Estimates, from a fitted model

# ML-estimated melting point [kelvins]; ML-estimated shear modulus G [GPa]; ML-estimated volume per atom [Å³]
As2K2MnS6, 770 10.5 25.7
SeF4, 250 7.0 15.68
La3Zr, 1200 17.3 33.2
Br6LaLi3, 830 12.0 26.0
Zn(PO2)2, 810 22.7 13.27
Si2Yb [I4/mmm], 1600 49.3 18.38
CdHg3Mg6Na4Te12, 990 9.6 32.1
Br6CeCs2, 920 6.5 37.6
ClCrTe, 1100 17.9 24.2
Co2GeP, 1300 87 12.10
Bi2FeMg2Sb4Se12, 990 20.6 25.3
BiYb, 1500 21.1 30.9
ClNO, 220 4.92 19.46
Ca0.99Sr0.01O, 3000 80 13.94
GeRe2, 2000 97 14.53
Ca2Al10Ag3P3Se14, 1400 21.4 23.6
Br5CaRbSn, 740 7.1 35.5
CrLiP2S6, 1000 13.9 20.6
Cl15ITi3, 380 5.5 28.8
Br12Mg3Ru2, 680 9.5 27.2
BrFeSe, 890 12.6 23.6
I2Pt, 800 10.3 32.3
Br3Ca5F4N, 1300 26.9 19.05
Mg2Rb [Imma], 650 7.8 36.8
Yb2Fe5Pd3, 1400 43.3 15.82
LiFeF4, 960 34.3 11.06
Cd5F22Hf3, 1100 28.4 12.81
Dy26Ga9Ru8 [P4/mbm], 1300 32.1 23.9
Cs1.88Rb0.12TiBr6, 870 6.6 34.1
Mn6Te, 1400 47.4 14.89
Cl6EuNa3, 870 10.5 25.6
CsNa2PO4, 1300 22.7 15.18